Provenance: each value below was estimated by a machine-learned model emulating the named method, and none was calculated or measured. Some random noise has been added.

Using surrogate r2SCAN+rVV10, we find that the relaxed work of separation (impurity left on the energetically preferred surface) for a layer of Pd(001) on a substrate of corundum-structured Al$_2$O$_3$(11-20) with 4.2 atoms of chlorine per square nanometre sandwiched between them (remark: this method failed a lab check: a work of adhesion's change between two substrates) is about 0.56 J/m².
At the surrogate HSE06 level, the binding energy (positive if they attract) (between neutral defects) for a complex of nickel at an interstitial site and hydrogen incorporated on the germanium sublattice (Ni_i–H_Ge) in zinc-blende Si0.5Ge0.5 (ordered alloy structure) is about 3.3 eV.
Note that the surrogate r²SCAN segregation energy for a single lithium interstitial at the interface of Ir on Si(111) (remark: an idealized interface) is -1.4 eV.
Checked the surrogate r²SCAN segregation energy (negative when the best interface site is more stable than a site inside the semiconductor) for an extra oxygen atom between lattice sites at the interface between PdSi (MnP type) and Ge(001) (remark: an idealized interface) and got -0.6 eV.
[surrogate r²SCAN] The interface segregation energy (lowest-energy interface site minus semiconductor bulk site) for Be on Si(110) with carbon at an interstitial site at the interface (remark: an idealized interface) is about -3.08 eV.
Question: For an arsenic–strontium defect pair (As_Ge–Sr_Ge) in zinc blende Si0.5Ge0.5 (chemically ordered alloy), what is the binding energy for neutral pair from neutral constituents (positive if bound) in surrogate HSE06? Answer: 1.05 eV.
The surrogate r²SCAN data give the segregation energy for a single gallium atom replacing Ge at an interface site in the ZrGe (FeB type)/Ge(001) stack (remark: an idealized interface) as about -0.5 eV.
In surrogate r2SCAN+rVV10, the relaxed work of adhesion associated with a film of Co(0001) on Y$_2$SiO$_5$(-111) with boron at an areal density of 7.9 nm^-2 at the interface (remark: this method failed a lab check: a work of adhesion's change between two substrates) is 2.1 J/m².
Note on an interface holding sulfur at a dose of 3.2e14 cm^-2 between Mg(0001) and W-ended W$_2$B(001) (remark: this method has passed no lab check, and failed one on pairs that react): relaxed work of separation (cost per unit area of detaching the film, with the impurity on the more favourable face) with surrogate r2SCAN+rVV10 is 1.80 J/m².
Property: work of separation (relaxed separated slabs minus the joined interface, per unit area, with the impurity on its preferred side); system: an interface holding a sheet density of 8.5e14 titanium atoms per cm² between Ir(001) and β-gallia-structured Ga$_2$O$_3$(100) (remark: this method failed a lab check: a work of adhesion's change between two substrates); surrogate r2SCAN+rVV10 value: 2.6 J/m².
Surrogate r2SCAN+rVV10 relaxed separation work (lower of the values for leaving the impurity on the film or on the substrate) for a film of TiN(001) on N-ended tungsten carbide-structured TaN(10-12) with nitrogen at a coverage of 1/2 ML at the interface (remark: this method has passed no lab check, and failed one on pairs that react): 1.1 J/m².
Within surrogate r2SCAN+rVV10, the relaxed work of separation (cost per unit area of detaching the film, with the impurity on the more favourable face) for Pd(111) on OsO$_2$(110) with boron at 0.20 monolayer coverage where the two meet (remark: this method has passed no lab check, and failed one on pairs that react) comes to about 2.3 J/m².
Density functional theory with surrogate r²SCAN puts the relaxed work of adhesion for the Ti(0001)/HfC(001) boundary decorated with phosphorus at a coverage of 0.87 ML (remark: not checked against measurements) at 1.6 J/m².
Here the segregation energy (negative when the best interface site is more stable than a site inside the semiconductor) for one fluorine atom in an interstitial position at the interface of ZrCr$_2$ on Si(001) (remark: an idealized interface) is given by surrogate r²SCAN as -1.4 eV.
The table lists the surrogate HSE06 complex binding energy for neutral pair from neutral constituents (> 0 is attractive) for La on B's site next to interstitial Nb in BN (F-43m) as 0.2 eV.
For the carbon–sulfur complex (C_N–S_N) in beta-silicon nitride, the binding energy (positive if they attract) (between neutral defects) at the surrogate HSE06 level of theory is 4.6 eV.
Our surrogate HSE06 estimate of the binding energy (positive if they attract) (between neutral defects) for a W–Zn defect pair (W_{Si}–Znᵢ) in elemental silicon is 1.7 eV.
Turning to the O_i defect held at the dopant-decorated vacancy Se2V in diamond cubic Si (Fd-3m), the surrogate HSE06 capture energy (drop in energy on adding one neutral interstitial to the neutral cluster) amounts to 2.6 eV.
